Surrogate-model predictions

Q: What does ML-r2SCAN+rVV10 give for Fm3̄m Xe (110) on Cmcm BaZnOS (110)?
A: The work per unit area to separate the interface into two free surfaces is 0.2 J/m^2.

Q: What does ML-r2SCAN+rVV10 give for R3̄ Pd₂₀Te₇ (112̄0) on Fddd TiGe₂ (111)?
A: The work per unit area to separate the interface into two free surfaces is 2.34 J/m^2.

Q: What does ML-r2SCAN+rVV10 give for Fm3̄m Rh₂P (111) on Imma Ca₃GeO (110) (remark: this method failed a lab check: work of separation)?
A: The work per unit area to separate the interface into two free surfaces is 2.14 J/m^2.

Q: What does ML-r2SCAN+rVV10 give for Fm3̄m Ag (100) on P6₃/mmc Zr₂InN (0001)?
A: The work per unit area to separate the interface into two free surfaces is 3.16 J/m^2.

Q: What does ML-r2SCAN+rVV10 give for Pm3̄m SrHg (110) on Pnma YScO₃ (100) (remark: this method failed a lab check: work of separation)?
A: The work per unit area to separate the interface into two free surfaces is 1.33 J/m^2.

Q: What does ML-r2SCAN+rVV10 give for Fm3̄m Al (100) on P6₃/mmc MnBi (101̄0)?
A: The work per unit area to separate the interface into two free surfaces is 1.13 J/m^2.

Q: What does ML-r2SCAN+rVV10 give for Pm3̄m TmAu (111) on Pm3̄m LiTl (111)?
A: The work per unit area to separate the interface into two free surfaces is 2.1 J/m^2.

Q: What does ML-r2SCAN+rVV10 give for P-6m2 WN(0001) on I4122 CdAs2(110) (remark: this method failed a lab check: work of separation)?
A: The work per unit area to separate the interface into two free surfaces is 2.26 J/m^2.

Q: What does ML-r2SCAN+rVV10 give for Fm-3m VH2(111) on I4/mmm RbAgO(101) (remark: this method failed a lab check: work of separation)?
A: The work per unit area to separate the interface into two free surfaces is 0.31 J/m^2.

Q: What does ML-r2SCAN+rVV10 give for cubic perovskite-structured KTaO₃ (110) with a Sr (001) overlayer (remark: this method failed a lab check: a work of adhesion's change between two substrates)?
A: The reversible work per unit area to separate the interface into two free surfaces is 1.15 J/m^2.

Task: estimate the ML-r2SCAN+rVV10 result for Pnma SrHfO₃ (001) on Pm3̄m CsPbBr₃ (110).
Answer: work per unit area to separate the interface into two free surfaces 0.97 J/m^2

Task: estimate the ML-r2SCAN+rVV10 result for P6₃/mmc CaIn₂P₂ (0001) on P3̄m1 SnS₂ (0001).
Answer: work per unit area to separate the interface into two free surfaces 0.76 J/m^2